Approximate values: calculated results with some random noise added.

Question: For In2Se3(10-10) (P61) with a Pt3Te4(0001) (R-3m) overlayer (remark: this method failed a lab check: work of separation), what is the separation work in approximate r²SCAN+rVV10? Answer: about 0.1 J/m^2.
If you need the E_bind for neutral pair from neutral constituents (isolated defects minus complex) for O on S's site next to a vacancy of Mo in 2H-MoS2 (P63/mmc), approximate hybrid DFT (HSE06) gives 0.55 eV.
For Fd-3m PrPt2(100) on Cmc21 Bi2GeO5(100) (remark: this method failed a lab check: a barrier's change between two metals on one substrate; 4f levels left out), we find the approximate r²SCAN+rVV10 with HSE06 band edges barrier height ΦBp to be about 2.96 eV.
The table lists the approximate PBE0 charge-state transition level (3−/−) referenced to the VBM for the Sc_{Hf}–Ba_{Hf} pair in monoclinic HfO2 (remark: the host may rearrange around Ba_Hf–Sc_Hf(-1)) as about 2.09 eV.
Approximate hybrid DFT (HSE06) predicts the charge-state transition level (0/+) referenced to the VBM for Sr on Hf's site next to Sr on Hf's site in monoclinic HfO2 (P21/c) (remark: the host may rearrange around Sr_Hf–Sr_Hf(+1); a lower state of Sr_Hf–Sr_Hf(+1) may be missing; the host may rearrange around Sr_Hf–Sr_Hf(0)) to be about 0.70 eV.
[approximate hybrid DFT (HSE06)] The E_bind for Fermi level at the host's own trapped hole's level (isolated defects minus complex) for the v_{La}–F_{O} pair in A-type La2O3 (remark: the host may rearrange around F_O–v_La(+1); F_O–v_La can rearrange into a lower defect; the host may rearrange around v_La(0)) is about 0.25 eV.
Q: What is the approximate r²SCAN+rVV10 with HSE06 band edges conduction band offset (top layer relative to the bottom layer) for a vertical WSSe/MoxW1−xS2 (x = 0.25) heterostructure of monolayers? A: about 0.03 eV.
Question: For the v_{Mo}–W_{Mo} pair in 2H-MoS2 (P63/mmc, No. 194), what is the E_bind for neutral pair from neutral constituents (isolated defects minus complex) in approximate hybrid DFT (HSE06)? Answer: about 0.22 eV.
In the approximate hybrid DFT (HSE06) description of the O_{i}–N_{i} pair in 4H-SiC (remark: N_i–O_i can rearrange into a lower defect; at or just beyond a band edge in HSE06), the charge-state transition level (3−/−) under the CBM is about 0.07 eV.
Note on the F_{i}–Sn_{In} pair in ZnGaInO4 (P2/m, No. 10, ordered mixed crystal) (remark: Sn_In–F_i(+2) can rearrange into a lower defect; Sn_In–F_i(+1) is lower with its parts further apart; the host may rearrange around Sn_In–F_i(+1); Sn_In–F_i can rearrange into a lower defect): charge-state transition level (+/2+) referenced to the VBM with approximate PBE0 is 0.53 eV.
The approximate r²SCAN (Ansatz, relaxing) data give the segregation energy normalised per defect for a (11-22) ruthenium grain boundary with carbon atoms occupying interstices 2 and 3 as -0.95 eV.
The free energy of grain boundary segregation for Pd alloyed with H (T = 550 K), according to approximate DFT (r2SCAN), is 0.0 eV.
Question: For the InxGa1−xAs (x = 0.6875)/In0.875Al0.125As0.6875P0.3125 heterojunction on a (001) InP substrate, what is the valence band offset (first layer relative to the second layer) in approximate HSE06+SOC? Answer: about 0.17 eV.
This section concerns the hydrogen interstitial defect at the interface formed by Si0.5Ge0.5 on the (110) face of silicon (2D concentration of 0.6×10¹⁴ atoms per cm²) (remark: the alloy is an ordered stand-in), whose dopant segregation energy (interface minus Si bulk) in approximate DFT (r2SCAN) is about -0.01 eV.
This section concerns a substitutional aluminum impurity at the amorphous-Hf0.50Si0.50-on-Si contact (sample 2, atomic plane 2, Si site 1, first shell of 1 Hf and 4 Si), whose ΔΦBn in approximate r²SCAN (VASP, relaxed, spin orbit: False) is about 0.00 eV.
The approximate hybrid DFT (HSE06) functional places the E_bind for neutral pair from neutral constituents (isolated defects minus complex) for the Sc_{Hf}–Ca_{Hf} pair in monoclinic HfO2 (P21/c, No. 14) (remark: the host may rearrange around Ca_Hf–Sc_Hf(0); the host may rearrange around Ca_Hf(0)) at 0.61 eV.
According to approximate r²SCAN+rVV10 with HSE06 band edges, the conduction band offset (top layer relative to the bottom layer) for a vertical GaSe/MoSSe heterostructure of monolayers equals about 0.07 eV.
